Estimates, from a fitted model

Columns: ML-estimated highest zone-centre phonon frequency [cm⁻¹]; ML-estimated thermal conductivity κ [W/(m K)]
Sr0.8Ba0.2GaH5: 1809, 1.79
EuBr3: 183, 1.14
Rb10Mo3Ir2F30: 657, 0.93
TcSn2: 232, 11.9
MgNd2SiO6: 806, 3.94
CaSc12SiO21: 822, 4.50
LaBaSi [I4/mmm]: 243, 1.46
Ga2S0.1O2.9: 780, 7.6
IrO(SO4) [C2/c]: 1220, 6.1
Cs3ICl2: 109, 0.76
CsNaPdC2: 1862, 2.47
La5P2S9Cl3 [Pbcm]: 480, 1.24
Ni7Te6Br2O18: 723, 2.16
Al2PtCoO6: 747, 6.9
Al2Sn2O7: 893, 6.7
KCuN2: 1551, 3.20
DyO2: 783, 5.2
Rb2Gd2Ti3O10 [I4/mmm]: 836, 1.67
K2Cr4Si2O17: 1039, 3.03
BrCoO [P2_1/c]: 645, 5.2
Na2Se5: 253, 0.91
Ni3Te4O14: 811, 6.5
La2ZnPdSe6: 247, 1.05
PbI1.9Br0.1: 114, 0.480
AlSi2: 421, 55
V0.9Ta0.1HO2 [P2_1/c]: 1916, 5.1
Sr2AgClO6: 891, 0.94
Pr2Ir2S7: 380, 3.29
SmZnO3: 628, 3.38
TiN0.744S0.186: 602, 23.1
GdFe2.4Al0.6B4O12: 1323, 5.7
F: 1108, 2.33